Cs2CdGeSe3O13 in I4; ML-r²SCAN; bulk modulus K 38.9 GPa
tetragonal BaCuSF in P4/nmm, magnesium substitutional on copper (Mg$_{\mathrm{Cu}}$); ML-HSE06 (remark: further charges may be stable); (+/0) donor level above the valence band 2.57 eV
Ag$_{2}$SeO$_{4}$(001) on top of InGaZnO$_{4}$(11$\bar{2}$0); ML-r2SCAN+rVV10 with HSE06 band edges; valence-band offset (film minus the substrate) 0.44 eV
tetragonal Ag$_{2}$InAlSe$_{4}$ in I$\bar{4}$, arsenic substitutional on selenium (As$_{\mathrm{Se}}$); ML-HSE06 (remark: further charges may be stable); (0/-) acceptor level above the valence band 0.89 eV
amorphous As76La24 oxide; an ML model of a learned potential; ρ$_{mass}$ 4.30 g/cc
Cu(001) on B2O3(01−11) (trigonal boria structure); ML-r2SCAN+rVV10 with HSE06 band edges; electron Schottky barrier 2.99 eV
monoclinic Ti$_{3}$V$_{5}$Ge$_{2}$O$_{20}$ in Pm; ML-r2SCAN+U; valence-band hole effective mass 8.3 m₀
I-43d Y2C3(110) on F-43m GaN(110); ML-r2SCAN+rVV10 with HSE06 band edges (remark: this method failed a lab check); electron Schottky barrier 0.64 eV
monoclinic SrZn(SeO$_{3}$)$_{2}$ in C2/c; ML-HSE06; high-frequency relative permittivity 2.92
monoclinic Hf$_{2}$TiSe$_{6}$ in C2/m, interstitial hafnium (Hf$_{\mathrm{i}}$), at the chemical potential limit most favorable to the defect; ML-r2SCAN+rVV10 with HSE06 band edges (remark: further charges may be stable); defect formation energy at mid-gap -1.23 eV
triclinic MgAl$_{2}$TeSe$_{3}$ in P1, (111) face; ML-r2SCAN+rVV10; ionisation energy 5.80 eV
orthorhombic AlSbO$_{4}$ in Cmmm, (100) face; an ML model of the study of adsorption in HSE06+D4 (starting from r2SCAN's structures); HSE06+D4 adsorption energy of hydrogen -1.96 eV